Surrogate-model predictions

crystal & theory & remark & result \\
\hline
R-3c Ti2O3(0001) on F-43m CdTe(110) & ML-estimated r²SCAN+rVV10 & this method failed a lab check: work of separation & work of separation (WoS) 0.45 J/m² \\
Cu(100) (Fm-3m)/YPt3(110) (Pm-3m) stack & ML-estimated r²SCAN+rVV10 & - & work of separation (WoS) 3.71 J/m² \\
Fm-3m Ir(110) on I4/mmm Sr2ZnN2(110) & ML-estimated r²SCAN+rVV10 & this method failed a lab check: work of separation & work of separation (WoS) 2.37 J/m² \\
Fm-3m HfN(100) on F-43m YPtSb(100) & ML-estimated r²SCAN+rVV10 & this method failed a lab check: work of separation & work of separation (WoS) 1.83 J/m² \\
HfSiS(001) (P4/nmm)/LiCl(100) (Fm-3m) stack & ML-estimated r²SCAN+rVV10 & this method failed a lab check: work of separation & work of separation (WoS) 0.62 J/m² \\
TmTl(110) (Pm-3m)/Cu2CdSiTe4(001) (I-42m) stack & ML-estimated r²SCAN+rVV10 & this method failed a lab check: work of separation & work of separation (WoS) 1.35 J/m² \\
Fm-3m K2PdCl6(110) on P-3m1 CaMg2N2(0001) & ML-estimated r²SCAN+rVV10 & - & work of separation (WoS) 1.17 J/m² \\
Cu2O(111)–Re(0001) interface & ML-estimated r²SCAN+rVV10 & this method failed a lab check: a work of adhesion's change between two substrates & interfacial cleavage energy 2.89 J/m² \\
Cmc21 MoP2(010) on Pm-3m NbO(100) & ML-estimated r²SCAN+rVV10 & - & work of separation (WoS) 2.53 J/m² \\
CrB4(001) (Pnnm)/PtF4(100) (Fdd2) stack & ML-estimated r²SCAN+rVV10 & this method failed a lab check: work of separation & work of separation (WoS) 2.83 J/m² \\
Co2B(110) (I4/mcm)/HfW2(111) (Fd-3m) stack & ML-estimated r²SCAN+rVV10 & - & work of separation (WoS) 5.23 J/m² \\
I23 Bi12SiO20(110) on Cmcm CaPtO3(110) & ML-estimated r²SCAN+rVV10 & - & work of separation (WoS) 1.79 J/m² \\
TaN(10-11) (P-62m)/LaN(100) (Fm-3m) stack & ML-estimated r²SCAN+rVV10 & this method failed a lab check: work of separation & work of separation (WoS) 1.95 J/m² \\
P42/mnm IrO2(100) on P3121 BiPO4(10-10) & ML-estimated r²SCAN+rVV10 & this method failed a lab check: work of separation & work of separation (WoS) 1.54 J/m² \\
SmRh(100) (Pm-3m)/Ta4N5(100) (I4/m) stack & ML-estimated r²SCAN+rVV10 & - & work of separation (WoS) 3.56 J/m² \\
Pm-3m CoAl(110) on Pnma Sb2Se3(100) & ML-estimated r²SCAN+rVV10 & this method failed a lab check: work of separation & work of separation (WoS) 1.34 J/m² \\
V2B3(010) (Cmcm)/NaI(100) (Fm-3m) stack & ML-estimated r²SCAN+rVV10 & this method failed a lab check: work of separation & work of separation (WoS) 0.64 J/m² \\
NbGa3(112) (I4/mmm)/TaGe2(10-11) (P6222) stack & ML-estimated r²SCAN+rVV10 & - & work of separation (WoS) 2.43 J/m² \\
NbGa3(001) (I4/mmm)/Y2C(10-14) (R-3m) stack & ML-estimated r²SCAN+rVV10 & - & work of separation (WoS) 2.3 J/m² \\
AlGaAs2(100) (P-4m2) [zincblende (110)]/AlP(110) (F-43m) stack & ML-estimated r²SCAN+rVV10 & - & work of separation (WoS) 2.2 J/m² \\
P6/mmm HfB2(10-11) on Cmcm TaB(010) & ML-estimated r²SCAN+rVV10 & - & work of separation (WoS) 5.19 J/m² \\
CuAu(001) (P4/mmm)/CaAgP(10-10) (P-62m) stack & ML-estimated r²SCAN+rVV10 & this method failed a lab check: work of separation & work of separation (WoS) 2.58 J/m² \\
Li3P(0001) (P63/mmc)/KAlF4(001) (P4/mbm) stack & ML-estimated r²SCAN+rVV10 & - & work of separation (WoS) 0.56 J/m² \\
ScRh3(100) (Pm-3m)/KTaO3(100) (Pm-3m) stack & ML-estimated r²SCAN+rVV10 & this method failed a lab check: work of separation & work of separation (WoS) 0.94 J/m² \\
FeNi3(110) (Pm-3m)/ZrSi(010) (Cmcm) stack & ML-estimated r²SCAN+rVV10 & - & work of separation (WoS) 3.91 J/m² \\
Pm-3m Ti3AlC(100) on F-43m ScPdSb(100) & ML-estimated r²SCAN+rVV10 & this method failed a lab check: work of separation & work of separation (WoS) 2.3 J/m² \\
Co2B(101) (I4/mcm)/YbIn(110) (Pm-3m) stack & ML-estimated r²SCAN+rVV10 & - & work of separation (WoS) 2.73 J/m² \\
FePt(100) (P4/mmm)/CdSe(10-10) (P63mc) stack & ML-estimated r²SCAN+rVV10 & this method failed a lab check: work of separation & work of separation (WoS) 1.41 J/m² \\
Pm-3m HfIr3(100) on P-3m1 La2O2S(01-11) & ML-estimated r²SCAN+rVV10 & this method failed a lab check: work of separation & work of separation (WoS) 1.92 J/m² \\
AlTi4N3(0001) (P63/mmc)/RhSi(100) (P213) stack & ML-estimated r²SCAN+rVV10 & - & work of separation (WoS) 4.53 J/m² \\
CdZnTe2(001) (P-4m2) [zincblende (100)]/ZnCl2(010) (Pna21) stack & ML-estimated r²SCAN+rVV10 & - & work of separation (WoS) 0.66 J/m² \\
CaF2(111)–La(001) interface & ML-estimated r²SCAN+rVV10 & this method failed a lab check: a work of adhesion's change between two substrates & interfacial cleavage energy 0.52 J/m² \\